Q: What does ML-r2SCAN+U+rVV10 give for Cs2LiNiCl6 (P-3m1, no. 164)?
A: The ΔHf is -1.6 eV/atom.